Surrogate-model predictions

According to estimated HSE06, the La_Hf-Na_i complex in monoclinic HfO2 has a defect-pair binding energy for La_Hf(-1) + Na_i(+1) → La_Hf–Na_i(0) of 0.37 eV.
According to ML-predicted HSE06, Na on Si's site next to Sc on Si's site in β-Si3N4 (space group P63/m) has a binding energy (positive if they attract) (between neutral defects) of 1.04 eV.
According to ML-predicted HSE06, an interstitial N atom directly beside a single Lu atom replacing Si in α-quartz SiO2 (space group P3221) has a fixed-charge binding energy (q = +1) of 2.09 eV.
According to ML-estimated HSE06, Li on Ga's site next to a vacancy of Ga in ZB GaAs has a binding energy (positive if they attract) (Li_Ga(0) + v_Ga(0) → Li_Ga–v_Ga(0)) of 1.08 eV.
According to ML-estimated HSE06, substitutional P on the Si sublattice next to a Na interstitial in diamond cubic Si (space group Fd-3m) has a charge-conserving binding energy for P_Si(+1) + Na_i(+1) → P_Si–Na_i(+2) of -0.54 eV.
According to surrogate HSE06, the C_N-Lu_Al pair in wurtzite AlN has a pair binding energy at total charge 0 of 0.5 eV.
At the ML-estimated HSE06 level, the Mn_i defect and one C atom in place of a host Ge atom on neighbouring sites in germanium shows a binding energy (positive if they attract) (Fermi level at mid-gap) of 0.29 eV.
At the ML-estimated HSE06 level, Ge on Be's site next to Hf on Be's site in wurtzite BeO (space group P63mc) shows a binding energy (positive if they attract) (Ge_Be(-2) + Hf_Be(0) → Ge_Be–Hf_Be(-2)) of 2.22 eV.
At the estimated HSE06 level, one Co atom in an interstitial position and Zr substituting for Al on neighbouring sites in alpha-Al2O3 (space group R-3c) shows an energy gain upon Zr_Al(0) + Co_i(+1) → Zr_Al–Co_i(+1) of 0.73 eV.
At the ML-HSE06 level, the V_Ga-V_Ga pair in wurtzite GaN (space group P63mc) shows a binding energy for E_F pinned at the conduction band's bottom of -2.71 eV.
At the surrogate HSE06 level, Hf substituting for B paired with interstitial H at nearest-neighbour distance in BN (space group F-43m) shows a binding energy of the +2 complex of 0.15 eV.
According to ML-predicted HSE06, Sc on Ce's site next to interstitial Li in fluorite CeO2 has a binding energy (positive if they attract) (Sc_Ce(0) + Li_i(+1) → Sc_Ce–Li_i(+1)) of 0.6 eV.
According to surrogate HSE06, an extra, interstitial F atom beside O substituting for Si in 4H-SiC (space group P63mc) has a binding energy for all-neutral constituents of 3.84 eV.
According to ML-predicted HSE06, a Sn_Mo substitution beside substitutional B on the Mo sublattice in molybdenite (MoS2) (space group P63/mmc) has a charge-neutral pair binding energy of 0.6 eV.
At the surrogate HSE06 level, the Te-on-O substitution paired with Ti on the Ge sublattice at nearest-neighbour distance in rutile GeO2 shows a charge-conserving binding energy for Te_O(0) + Ti_Ge(0) → Te_O–Ti_Ge(0) of 0.05 eV.
At the ML-estimated HSE06 level, N on Si's site next to interstitial Co in SiGe, ordered as zinc blende (the real alloy is random) shows a binding energy in the neutral charge state of 1.49 eV.